{"compound": "cubic ordered K0.875Li0.125Si", "space_group": "Pa-3, #205", "method": "ML-r2SCAN+rVV10", "B_0 [GPa]": 19.7}
{"compound": "monoclinic guanidinium tribromocadmate", "space_group": "C2/c, #15", "method": "ML-DFT-r2SCAN", "B_0 [GPa]": 16.1}
{"compound": "rhombohedral B2Ti6Si2O(AsO4)12", "space_group": "R-3, #148", "method": "ML-DFT-r2SCAN", "B_0 [GPa]": 47.5}
{"compound": "monoclinic Li4La9Co21Pd2", "space_group": "P2/m, #10", "method": "ML-DFT-PBEsol", "B_0 [GPa]": 85}
{"compound": "monoclinic Mn2CuNi8Rh", "space_group": "P21/m, #11", "method": "ML-DFT-r2SCAN", "B_0 [GPa]": 192}
{"compound": "tetragonal Sc2RuH8", "space_group": "P4/mmm, #123", "method": "ML-DFT-r2SCAN", "B_0 [GPa]": 107}
{"compound": "Ba2NaSr3Ca2P5", "space_group": "P1", "method": "ML-DFT-r2SCAN", "B_0 [GPa]": 39.8}
{"compound": "orthorhombic Rh3Ge2", "space_group": "Imma, #74", "method": "ML-DFT-r2SCAN", "B_0 [GPa]": 197}
{"compound": "tetragonal CoGa2Ge", "space_group": "P42/mnm, #136", "method": "ML-DFT-r2SCAN", "B_0 [GPa]": 110}
{"compound": "Ta5Ga3Re2Pd5Pt2Au3", "space_group": "P4mm", "method": "ML-DFT-r2SCAN", "B_0 [GPa]": 211}
{"compound": "triclinic Y7CdZr8As16", "space_group": "P-1, #2", "method": "ML-DFT-r2SCAN", "B_0 [GPa]": 98}
{"compound": "monoclinic NiAs2Se6", "space_group": "C2, #5", "method": "ML-r2SCAN+rVV10", "B_0 [GPa]": 27.2}